{"formula": "ordered Ge0.2Sn0.8", "sg": "I4/m, no. 87", "xc": "ML-DFT (r2SCAN)", "formation enthalpy with spin-orbit coupling [eV per atom]": 0.14}